{"compound": "K6Fe6SnSi17O48", "space_group": "P1, no. 1", "method": "ML-r²SCAN+U", "mean electron mass [m_e]": 48}
{"compound": "K4Rb6Y3TmBr22", "space_group": "P21/c, no. 14", "method": "ML-r²SCAN+rVV10", "mean electron mass [m_e]": 7.1}
{"compound": "SrZnOTe", "space_group": "Cmcm, no. 63", "method": "ML-r²SCAN", "mean electron mass [m_e]": 0.31}
{"compound": "Lu2Mg3Bi4Te6S6", "space_group": "P-1, no. 2", "method": "ML-r²SCAN+rVV10", "mean electron mass [m_e]": 0.37}
{"compound": "Tl2VBr4Cl2", "space_group": "P-1, no. 2", "method": "ML-r²SCAN+U+rVV10", "mean electron mass [m_e]": 2.47}
{"compound": "MgIn3SnP5", "space_group": "P1", "method": "ML-r²SCAN+rVV10", "mean electron mass [m_e]": 0.118}
{"compound": "GdYGa2O8", "space_group": "Amm2, no. 38", "method": "ML-r²SCAN+U", "mean electron mass [m_e]": 0.82}
{"compound": "RaPd(SO4)2", "space_group": "C2/m, no. 12", "method": "ML-r²SCAN", "mean electron mass [m_e]": 4.5}
{"compound": "RbRhS2", "space_group": "P-3m1, no. 164", "method": "ML-r²SCAN", "mean electron mass [m_e]": 0.51}
{"compound": "SH8N3O3V", "space_group": "P21, no. 4", "method": "ML-r²SCAN+rVV10", "mean electron mass [m_e]": 11.1}
{"compound": "GeSiF6", "space_group": "P4/mmm, no. 123", "method": "ML-r²SCAN", "mean electron mass [m_e]": 0.94}
{"compound": "LiSc2AgS4", "space_group": "P-1, no. 2", "method": "ML-r²SCAN+rVV10, without spin-orbit coupling, over all directions", "mean electron mass [m_e]": 0.87}
{"compound": "SrTe2", "space_group": "I4/mcm, no. 140", "method": "ML-r²SCAN", "mean electron mass [m_e]": 0.47}
{"compound": "Ca4MnTaS8", "space_group": "P-1", "method": "ML-r²SCAN+U", "mean electron mass [m_e]": 1.25}
{"compound": "Rb3V2Cd3As7O20", "space_group": "P21/m, no. 11", "method": "ML-r²SCAN", "mean electron mass [m_e]": 16.8}
{"compound": "BaAc2Se4", "space_group": "Cmcm, no. 63", "method": "ML-r²SCAN+rVV10", "mean electron mass [m_e]": 0.58}
{"compound": "BiV4O9", "space_group": "P4/n, no. 85", "method": "ML-r²SCAN+U", "mean electron mass [m_e]": 10.3}
{"compound": "Cu2Ti2O5", "space_group": "C2/m, no. 12", "method": "ML-r²SCAN", "mean electron mass [m_e]": 2.53}
{"compound": "KHo2CuO4", "space_group": "P-3m1, no. 164", "method": "ML-r²SCAN", "mean electron mass [m_e]": 0.99}
{"compound": "CdIn3SbS4", "space_group": "P3m1, no. 156", "method": "ML-HSE06 with spin-orbit coupling where it matters, over all directions", "mean electron mass [m_e]": 0.168}
{"compound": "LuCo9H17C4N2O11", "space_group": "P21, no. 4", "method": "ML-r²SCAN+rVV10", "mean electron mass [m_e]": 17.4}
{"compound": "CsScCu2B2S6", "space_group": "P-42m", "method": "ML-r²SCAN", "mean electron mass [m_e]": 1.23}
{"compound": "CaCdCl4", "space_group": "Cmc21, no. 36", "method": "ML-r²SCAN", "mean electron mass [m_e]": 0.52}
{"compound": "VCr2Fe7H2O16", "space_group": "I-4m2, no. 119", "method": "ML-r²SCAN+U", "mean electron mass [m_e]": 7.1}
{"compound": "Mn4H2N3O4Rb", "space_group": "P21/c, no. 14", "method": "ML-r²SCAN+rVV10", "mean electron mass [m_e]": 5.2}
{"compound": "Rb3MoO3F3", "space_group": "Pca21", "method": "ML-r²SCAN", "mean electron mass [m_e]": 9.3}
{"compound": "TaNbSiGeN6", "space_group": "P-1, no. 2", "method": "ML-r²SCAN", "mean electron mass [m_e]": 0.82}
{"compound": "NaAlZn2H8", "space_group": "P-3, no. 147", "method": "ML-r²SCAN", "mean electron mass [m_e]": 0.57}
{"compound": "CsKLi2Se2", "space_group": "Amm2, no. 38", "method": "ML-r²SCAN+rVV10", "mean electron mass [m_e]": 0.32}
{"compound": "Rb2GeSbOS3I", "space_group": "P21", "method": "ML-r²SCAN+rVV10", "mean electron mass [m_e]": 0.92}
{"compound": "KYSiSe4", "space_group": "P21, no. 4", "method": "ML-r²SCAN+rVV10", "mean electron mass [m_e]": 1.15}
{"compound": "WMoSe3O", "space_group": "P3m1", "method": "ML-r²SCAN+rVV10", "mean electron mass [m_e]": 0.57}